# A fitted model's guesses for known or invented materials (not calculations)

ML-r2SCAN meta-GGA run on Rb2GeO3 (Cmc21, #36), 300 K finished: median vg of heat-carrying phonons = 2.03 km s⁻¹
ML-r2SCAN meta-GGA run on Sc2TaTi5Zn5Ni2 (Pmm2, #25) finished: smallest eigenvalue of the unscreened plasma frequency tensor = 1.13 eV
ML-r2SCAN meta-GGA run on BaCuO2 (C2/m), at 300 K finished: ρc_v = 2.07 MJ/(m³ K)
ML-r2SCAN+rVV10 run on Ca-terminated orthorhombic perovskite-type CaZrO3(010) with an AgMg(110) overlayer (remark: this method failed a lab check) finished: angle of contact = 93 deg
ML-r2SCAN meta-GGA run on Sc-Cu-Zn compound ScCu2Zn9 (I41/amd, #141) finished: maximum spin moment within an atomic sphere = 0.39 Bohr magnetons
ML-r2SCAN meta-GGA run on GeAuNbO6 (P-31c, #163) finished: E_coh per atom = 5.00 eV atom⁻¹
ML-r2SCAN+rVV10 shifted to the HSE06 gap run on barium lead fluoride (BaPbF4) (P4/nmm, #129) finished: optical birefringence at 589 nm = 0.0159
ML-r2SCAN and r2SCAN+rVV10 run on In3AgSb3Te5As3 (P1) finished: highest infrared-active longitudinal optical mode frequency = 221 cm-1
ML-r2SCAN+U run on magnesium nickel barium fluoride (MgNiBaF6) (P42nm, #102) finished: logarithmic volume derivative of the magnetic moment = -0.03
ML-r2SCAN meta-GGA run on La4Zn2Ga3RhAu2 (Pnnm, #58) finished: lowest volume plasmon energy Ep = 12.7 eV
ML-r2SCAN+rVV10 run on ScTi(CN2)2N (P3c1, #158) finished: E_coh per atom = 6.24 eV atom⁻¹
ML-r2SCAN meta-GGA run on NaCuO2 (C2/m), at 300 K finished: heat-capacity-weighted mean anharmonic linewidth relative to frequency (%) = 1.56